Estimates for ideal, clean interfaces

Ir3Si (001)/InPO4 (010) interface by ML-estimated r²SCAN+rVV10 (remark: this method failed a lab check: work of separation) -> separation work 1.66 J m⁻²